1. Bi₈Fe₃Ga₃La₂O₂₄ [R32, rhombohedral]: ML-r2SCAN+U (remark: without LO-TO splitting) highest Γ-point phonon frequency 706 cm⁻¹
2. Ga₄GeO₈ [C2/m, monoclinic]: ML-r2SCAN+U (remark: without LO-TO splitting) highest Γ-point phonon frequency 815 cm⁻¹
3. CoGeS [P21/c]: ML-r2SCANh (remark: without LO-TO splitting) highest Γ-point phonon frequency 435 cm⁻¹
4. AgCu₃Te₄Ti [P4̄3m, cubic]: ML-r²SCAN (remark: without LO-TO splitting) highest Γ-point phonon frequency 274 cm⁻¹
5. Mo₃O₁₆Sr₂Ta₂ [P2₁/c, monoclinic]: ML-r²SCAN (remark: without LO-TO splitting) highest Γ-point phonon frequency 980 cm⁻¹
6. BeGaVO4 [Pnma]: ML-r²SCAN (remark: without LO-TO splitting) highest Γ-point phonon frequency 863 cm⁻¹
7. barium orthoborate [R3̄c, rhombohedral]: ML-r²SCAN (remark: without LO-TO splitting) highest Γ-point phonon frequency 1230 cm⁻¹
8. CrMn₂O₁₂P₃ [C2/c, monoclinic]: ML-r2SCAN+U (remark: without LO-TO splitting) highest Γ-point phonon frequency 1200 cm⁻¹
9. Ba₆O₁₈W₃Y₂ [R3̄m, rhombohedral]: ML-r²SCAN (remark: without LO-TO splitting) highest Γ-point phonon frequency 869 cm⁻¹
10. Cd₂Cl₂P [P2₁/c, monoclinic]: ML-r²SCAN (remark: without LO-TO splitting) highest Γ-point phonon frequency 454 cm⁻¹
11. CaGaF5 [C2221]: ML-r²SCAN (remark: without LO-TO splitting) highest Γ-point phonon frequency 609 cm⁻¹
12. Ca₃CdS₄ [P4̄3m, cubic]: ML-r2SCAN+rVV10 (remark: without LO-TO splitting) highest Γ-point phonon frequency 296 cm⁻¹
13. Pt3BrO2F13 [Cm]: ML-r2SCAN+rVV10 (remark: without LO-TO splitting) highest Γ-point phonon frequency 899 cm⁻¹
14. B₂Ba₂NiO₆ [C2/m, monoclinic]: ML-r2SCAN+U (remark: without LO-TO splitting) highest Γ-point phonon frequency 1251 cm⁻¹
15. CsFN₁₅Si₆Ta₆ [P6̄, hexagonal]: ML-PBEsol+U (remark: without LO-TO splitting) highest Γ-point phonon frequency 942 cm⁻¹
16. BaFLiS [P4/nmm, tetragonal]: ML-r²SCAN (remark: without LO-TO splitting) highest Γ-point phonon frequency 382 cm⁻¹
17. Al₂Cd₃Te₆ [R3, rhombohedral]: ML-r2SCAN+rVV10 (remark: without LO-TO splitting) highest Γ-point phonon frequency 328 cm⁻¹
18. K6ZnS4 [P63mc]: ML-r²SCAN (remark: without LO-TO splitting) highest Γ-point phonon frequency 268 cm⁻¹
19. Cu₂FeInTe₄ [I4̄2m, tetragonal]: ML-r²SCAN (remark: without LO-TO splitting) highest Γ-point phonon frequency 211 cm⁻¹
20. Cr₆In₃LuO₂₄ [Pmma, orthorhombic]: ML-r2SCAN+U (remark: without LO-TO splitting) highest Γ-point phonon frequency 1073 cm⁻¹
21. F₁₀Ir₂Ni [I4̄m2, tetragonal]: ML-r2SCAN+U+rVV10 (remark: without LO-TO splitting) highest Γ-point phonon frequency 685 cm⁻¹
22. F₆NbSr [Cm, monoclinic]: ML-r²SCAN (remark: without LO-TO splitting) highest Γ-point phonon frequency 618 cm⁻¹
23. MgSe₃Sn [R3̄, rhombohedral]: ML-r2SCAN+rVV10 (remark: without LO-TO splitting) highest Γ-point phonon frequency 271 cm⁻¹
24. O₆Ra₂WZn [Fm3̄m, cubic]: ML-r²SCAN (remark: without LO-TO splitting) highest Γ-point phonon frequency 789 cm⁻¹
25. cerium(IV) germanate [I4₁/amd, tetragonal]: ML-PBEsol+U (remark: without LO-TO splitting) highest Γ-point phonon frequency 796 cm⁻¹
26. C₆H₁₂MnO₁₄P₂ [P1̄, triclinic]: ML-r2SCAN+U (remark: without LO-TO splitting) highest Γ-point phonon frequency 3597 cm⁻¹
27. ordered MnSi₀.₄Sn₀.₆As₂ [Cm, monoclinic]: ML-HSEsol (remark: without LO-TO splitting) highest Γ-point phonon frequency 386 cm⁻¹
28. KTlO2 [R-3m]: ML-r²SCAN (remark: without LO-TO splitting) highest Γ-point phonon frequency 428 cm⁻¹
29. ordered Hg₀.₂₅Cd₀.₇₅Se [P4̄3m, cubic]: ML-r2SCAN+rVV10 (remark: without LO-TO splitting) highest Γ-point phonon frequency 184 cm⁻¹
30. Ba2BeTeO5 [C2/m]: ML-r2SCAN+D4 (remark: without LO-TO splitting) highest Γ-point phonon frequency 925 cm⁻¹
31. ordered MgGe₀.₅Si₀.₅N₂ [I4̄, tetragonal]: ML-r²SCAN (remark: without LO-TO splitting) highest Γ-point phonon frequency 836 cm⁻¹
32. Lu2O2S [P-3m1]: ML-r²SCAN (remark: without LO-TO splitting) highest Γ-point phonon frequency 487 cm⁻¹